Machine-learning estimates, not calculations

compound & theory & remark & work of separation W$_{sep}$ [J m⁻²] \\
\hline
MgCu2-type HfMo$_{2}$(111)/zinc-blende BN(111)A interface & ML-r2SCAN+rVV10 & this method failed a lab check: work of separation & 4.72 \\
P-31m Ta2N(10-10) on Fm-3m Al(100) & ML-r2SCAN+rVV10 & - & 3.05 \\
Sc(0001)/NbC(001) stack & ML-r2SCAN+rVV10 & this method has passed no lab check, and failed one on pairs that react & 3.17 \\
Pb(001)/YTaO$_{4}$($\bar{1}$11) stack & ML-r2SCAN+rVV10 & this method failed a lab check: a work of adhesion's change between two substrates & 0.37 \\